Surrogate-model predictions

When interstitial Be next to interstitial N in germanium is calculated with estimated HSE06 (remark: shallow levels aren't counted), the thermodynamic +1/-1 level above the valence band is 0.69 eV.